# Machine-learning estimates for known or invented materials (not simulated directly)

Task: estimate the ML-r²SCAN+rVV10 result for PaP2S7 [Fddd] (at 300 K).
Answer: lattice thermal conductivity 1.63 W/(m K)

Q: What does ML-DFT-r2SCAN give for the yttrium palladium antimonide YPdSb [#216] (at 300 K)?
A: The lattice thermal conductivity is 7.1 W/(m K).

Q: What does ML-DFT-r2SCAN give for cadmium peroxide [#15] (at 300 K)?
A: The lattice thermal conductivity is 8.6 W/(m K).

Task: estimate the ML-DFT-r2SCAN result for arsenopyrite-type SbRuS (at 300 K).
Answer: lattice thermal conductivity 20.4 W/(m K)

Task: estimate the ML-r²SCAN+rVV10 result for MnP₂Se₆ [#146] (at 300 K).
Answer: lattice thermal conductivity 4.3 W/(m K)

Q: What does ML-DFT-r2SCAN give for the strontium mercury lead oxide SrHgPb₂O₄ [#107] (at 300 K)?
A: The lattice thermal conductivity is 2.95 W/(m K).

Task: estimate the ML-DFT-r2SCAN result for LiB₅O₂N₄ [#115] (at 300 K).
Answer: lattice thermal conductivity 58 W/(m K)

Task: estimate the ML-r²SCAN+U result for Sr2NiTeO6 [P21/c] (at 300 K).
Answer: lattice thermal conductivity 2.59 W/(m K)

Task: estimate the ML-DFT-r2SCAN result for V₄KO₁₀F [#36] (at 300 K).
Answer: lattice thermal conductivity 1.48 W/(m K)

Q: What does ML-r²SCAN+rVV10 give for the thulium indium platinum sulfide Tm₂In₄Pt₁₀S₁₅ [#199] (at 300 K)?
A: The lattice thermal conductivity is 1.21 W/(m K).

Q: What does ML-r²SCAN+U give for VSi₂O₇ [#4] (at 300 K)?
A: The lattice thermal conductivity is 3.20 W/(m K).

Q: What does ML-DFT-r2SCAN give for InLiSiO₄ olivine (at 300 K)?
A: The lattice thermal conductivity is 3.9 W/(m K).